Neural-network predictions for materials that may not exist (not first-principles results).

a ZnSSe (81.25% Se)/GaAsP (31.25% P) heterostructure grown on In0.375Ga0.625As(001) was studied in ML-HSE06+SOC (remark: this method failed a lab check), where its conduction band offset (GaAs0.6875P0.3125 relative to ZnS0.1875Se0.8125) equals -0.10 eV. an AlAsSb (56.25% Sb)/MgS heterostructure grown on GaAs(110) was studied in ML-HSE06+SOC (remark: this method failed a lab check), where its conduction band offset (MgS relative to AlAs0.4375Sb0.5625) equals 0.46 eV. Within ML-HSE06+SOC, an Al0.5Ga0.5As0.625Sb0.375/InGaP (93.75% In) heterostructure grown on InP(001) (remark: this method failed a lab check) is found to have a conduction band offset (In0.9375Ga0.0625P relative to Al0.5Ga0.5As0.625Sb0.375) of -0.57 eV. Within ML-HSE06+SOC, an InAsP (25% P)/AlAsSb (18.75% Sb) heterostructure grown on GaAs0.125Sb0.875(001) (remark: this method failed a lab check) is found to have a conduction band offset (AlAs0.8125Sb0.1875 relative to InAs0.75P0.25) of 0.74 eV. Within ML-HSE06+SOC, an In0.1875Ga0.8125As0.375P0.625/ZnSeTe (12.5% Te) heterostructure grown on GaAs(110) (remark: this method failed a lab check) is found to have a conduction band offset (ZnSe0.875Te0.125 relative to In0.1875Ga0.8125As0.375P0.625) of 0.02 eV. Within ML-HSE06+SOC, an Al0.0625Ga0.9375As0.3125P0.6875/AlAs heterostructure grown on GaAs(001) (remark: this method failed a lab check) is found to have a conduction band offset (AlAs relative to Al0.0625Ga0.9375As0.3125P0.6875) of -0.08 eV. Within ML-HSE06+SOC, an InAsSb (12.5% Sb)/Al0.5625Ga0.4375As0.75P0.25 heterostructure grown on InP(001) (remark: this method failed a lab check) is found to have a conduction band offset (Al0.5625Ga0.4375As0.75P0.25 relative to InAs0.875Sb0.125) of 0.78 eV. Within ML-HSE06+SOC, an InAlP (37.5% In)/GaAs heterostructure grown on In0.9625Ga0.0375P(110) (remark: this method failed a lab check) is found to have a conduction band offset (GaAs relative to In0.375Al0.625P) of -0.50 eV. Within ML-HSE06+SOC, a GaAsP (68.75% P)/Zn0.3125Mg0.6875S0.8125Te0.1875 heterostructure grown on GaAs(001) (remark: this method failed a lab check) is found to have a conduction band offset (Zn0.3125Mg0.6875S0.8125Te0.1875 relative to GaAs0.3125P0.6875) of 0.17 eV. Al0.5Ga0.5N/In0.1875Al0.1875Ga0.625N on ZnO(10−10) was studied in ML-HSE06+SOC (remark: this method failed a lab check), where its conduction band offset (In0.1875Al0.1875Ga0.625N relative to Al0.5Ga0.5N) equals -0.73 eV. InP/In0.5625Al0.4375As on GaSb(001) was studied in ML-HSE06+SOC (remark: this method failed a lab check), where its conduction band offset (In0.5625Al0.4375As relative to InP) equals 0.09 eV. Within ML-HSE06+SOC, an InAs/In0.0625Al0.1875Ga0.75Sb heterostructure grown on GaSb(001) (remark: this method failed a lab check) is found to have a conduction band offset (In0.0625Al0.1875Ga0.75Sb relative to InAs) of 1.03 eV.